A fitted model's guesses for real and hypothetical materials (not first-principles results).

Crystal	Space group	Method	Result
SrYPdIr	Amm2	ML-r2SCAN meta-GGA	Drude plasma energy ħΩ_p 1.83 eV
Pd2NiGa	Fmmm	ML-r2SCAN meta-GGA	Drude plasma energy ħΩ_p 3.90 eV
Zn6InSn	C2/m	ML-r2SCAN meta-GGA	Drude plasma energy ħΩ_p 8.13 eV
Y2Ag6NP	R-3m	ML-r2SCAN meta-GGA	Drude plasma energy ħΩ_p 3.12 eV
La2YScCu2Ge4	R3m	ML-r2SCAN meta-GGA	Drude plasma energy ħΩ_p 2.10 eV
Na2Ti2SeO	Immm	ML-r2SCAN meta-GGA	Drude plasma energy ħΩ_p 2.00 eV
CaZn3Cu8	R3m	ML-r2SCAN meta-GGA	Drude plasma energy ħΩ_p 5.86 eV
PtCu2Au	Cmmm	ML-r2SCAN meta-GGA	Drude plasma energy ħΩ_p 6.78 eV
Sc4Ni2RhIn	R-3m	ML-r2SCAN meta-GGA	Drude plasma energy ħΩ_p 3.86 eV
AlV2CrC4	P4/m	ML-r2SCAN meta-GGA	Drude plasma energy ħΩ_p 2.85 eV
Zr6CrGe7C3	Pmmm	ML-r2SCAN meta-GGA	Drude plasma energy ħΩ_p 2.88 eV
Mg2ZrCu	P4/mmm	ML-r2SCAN+rVV10	Drude plasma energy ħΩ_p 4.42 eV
Hf3GeB4	P-6m2	ML-r2SCAN meta-GGA	Drude plasma energy ħΩ_p 4.70 eV
Ca3W	P-4m2	ML-r2SCAN meta-GGA	Drude plasma energy ħΩ_p 2.22 eV
Y2AgAl8	P4/mmm	ML-r2SCAN, from the Fermi surface	average plasma frequency 4.82 eV
SrCa7PIr2	I-4	ML-r2SCAN meta-GGA	Drude plasma energy ħΩ_p 2.02 eV
Ti4MgCo3	P4/mmm	ML-r2SCAN meta-GGA	Drude plasma energy ħΩ_p 2.76 eV
LuTa2AlC2N2	Pmm2	ML-r2SCAN, from the Fermi surface	average plasma frequency 3.82 eV
Zr4RhPd2In	R-3m	ML-r2SCAN meta-GGA	Drude plasma energy ħΩ_p 3.45 eV
Ba3PBr2	Fddd	ML-r2SCAN+rVV10	Drude plasma energy ħΩ_p 2.82 eV
HoSc2As2S3	P63mc	ML-r2SCAN meta-GGA	Drude plasma energy ħΩ_p 3.50 eV
Ag2V3TeAl6	Amm2	ML-r2SCAN meta-GGA	Drude plasma energy ħΩ_p 2.00 eV
GeNbS2	P63/mmc	ML-r2SCAN meta-GGA	Drude plasma energy ħΩ_p 4.06 eV
Ca2GaSn7	P-4m2	ML-r2SCAN meta-GGA	Drude plasma energy ħΩ_p 5.19 eV
Mn6V7Ni3Ir24	C2/m	ML-r2SCAN meta-GGA	Drude plasma energy ħΩ_p 2.45 eV
HfRuMg2B	P4/mmm	ML-r2SCAN meta-GGA	Drude plasma energy ħΩ_p 4.34 eV
Co7Ni6Cu6Bi3	P63/mmc	ML-r2SCAN meta-GGA	Drude plasma energy ħΩ_p 3.31 eV
Li4Mg4Pt3AuIn4	P-43m	ML-r2SCAN meta-GGA	Drude plasma energy ħΩ_p 6.79 eV
PdPt2Te2	P-1	ML-r2SCAN meta-GGA	Drude plasma energy ħΩ_p 3.66 eV
CaVSi4	Pbam	ML-r2SCAN meta-GGA	Drude plasma energy ħΩ_p 2.14 eV
TaNb12Rh3	Pmmm	ML-r2SCAN meta-GGA	Drude plasma energy ħΩ_p 3.07 eV
La3Rh3Ga	Cmcm	ML-r2SCAN meta-GGA	Drude plasma energy ħΩ_p 2.81 eV